Estimated by a model fitted to DFT

4H-SiC, nearest-neighbour pair of I on the Si sublattice and the La-on-C substitution
functional: ML-estimated HSE06
remark: shallow levels aren't counted
position of the +1/0 level above the VBM: 2.02 eV